Estimates, from a fitted model

# ML-estimated elastic constant C11 [GPa]; ML-estimated formation enthalpy [eV/atom]
Dy2Zr5Si3O19 = 341 -3.6
Nd0.4Sm0.6I3 = 36.6 -1.6
Er2TeIr = 127 -1.1
Mg2H = 81 -0.07
Dy2TeO5 = 169 -2.9
SrH2O2 = 87 -2.0
CsBaI3 = 26.1 -2.0
Fe0.9977Au0.0023 = 229 0.01